Surrogate-model predictions:

In0.0625Ga0.9375Sb/In0.9375Ga0.0625As on GaAs0.0625Sb0.9375(001) was studied in ML-HSE06+SOC (remark: this method failed a lab check), where its electron barrier from the first layer into the second equals -0.85 eV.

Within ML-r2SCAN, Cu3Mg2Ca (P4/mmm) is found to have a predicted band gap of 0.00 eV.